Surrogate-model predictions

With ML-estimated r²SCAN+rVV10, we obtain for the Ba2MgWO6(110)/ZnO(11-20) interface a work of separation of 0.9 J/m².